Machine-learning estimates, not calculations

compound & functional & remark & work of separation [J/m²] \\
\hline
TiRu(111) covered by MnIr(110) & estimated r2SCAN+rVV10 & - & 4.56 \\
TiAl(101) on B-ended NbB2(0001) (aluminium diboride structure) & estimated r2SCAN+rVV10 & this method has passed no lab check, and failed one on pairs that react & 4.46 \\
P63/mmc Ti2AlC(0001) on R-3m CdCl2(0001) & estimated r2SCAN+rVV10 & this method failed a lab check: work of separation & 2.23 \\
Mo(111) covered by LuIr2(100) & estimated r2SCAN+rVV10 & - & 4.64 \\
interface between Ru(0001) and Al-terminated AlB2(0001) & estimated r2SCAN+rVV10 & this method has passed no lab check, and failed one on pairs that react & 4.62 \\
Fm-3m Yb(100) on P6/mmm ZrB2(11-20) & estimated r2SCAN+rVV10 & - & 2.4 \\
YSe(100) covered by Bi(0001) & estimated r2SCAN+rVV10 & - & 0.72 \\
ZnO(11-20) covered by KTaO3(110) & estimated r2SCAN+rVV10 & - & 1.18 \\
YOF(0001) covered by Zr2Se(010) & estimated r2SCAN+rVV10 & this method failed a lab check: work of separation & 0.93 \\
NdAlO3(01-12) covered by Ru5Si3(010) & estimated r2SCAN+rVV10 & this method failed a lab check: work of separation & 1.62 \\
Cu3AsS4(110) covered by Ag3Sn(001) & estimated r2SCAN+rVV10 & this method failed a lab check: work of separation & 0.7 \\
TaGe2(10-10) covered by Nb3S4(10-10) & estimated r2SCAN+rVV10 & - & 2.34 \\
P6/mmm TiB2(10-11) on I-42d CdSnAs2(110) & estimated r2SCAN+rVV10 & this method failed a lab check: work of separation & 1.73 \\
Mg2Ge(110) covered by TiTc(110) & estimated r2SCAN+rVV10 & this method failed a lab check: work of separation & 3.09 \\
I41/amd NbBO4(110) on I-4 InPS4(100) & estimated r2SCAN+rVV10 & - & 0.63 \\
Na(100) covered by Mg(10-11) & estimated r2SCAN+rVV10 & - & 0.71 \\
Pm-3m Ti3InN(111) on Pm-3m YPt3(110) & estimated r2SCAN+rVV10 & - & 4.81 \\
PdSb2(100) covered by Nb2GaC(0001) & estimated r2SCAN+rVV10 & - & 3.06 \\
Fm-3m NaBr(110) on I-42d CuPN2(110) & estimated r2SCAN+rVV10 & - & 0.43 \\
CaMg2N2(10-11) covered by RuO2(100) & estimated r2SCAN+rVV10 & this method failed a lab check: work of separation & 1.21 \\
SrZnO2(001) covered by PdSi(011) & estimated r2SCAN+rVV10 & this method failed a lab check: work of separation & 1.76 \\
Fm-3m La(111) on Pm-3m LaMg(111) & estimated r2SCAN+rVV10 & - & 1.68 \\
K2Se3(110) covered by TaIr3(100) & estimated r2SCAN+rVV10 & this method failed a lab check: work of separation & 2.28 \\
ZnSb(010) covered by Mo3B2(110) & estimated r2SCAN+rVV10 & this method failed a lab check: work of separation & 2.69 \\